Estimated by a model fitted to DFT

Al2O3 (C2/m), Cu migration by the interstitial mechanism, θ-phase, charge +2 | ML-predicted hybrid DFT (HSE06) | migration barrier: 0.34 eV
IGZO (P2/m), In-site vacancy complexed with a La atom occupying an In lattice site, ordered alloy structure | ML-predicted hybrid DFT (HSE06) (remark: shallow levels aren't counted) | (-/2-) double acceptor level above the valence band: 1.44 eV